Predictions of a model fitted to DFT for materials that may not exist

With ML-PBEsol, we obtain for the (100) surface plane of strontium gallate (Fd-3m) an ionization potential of 5.0 eV.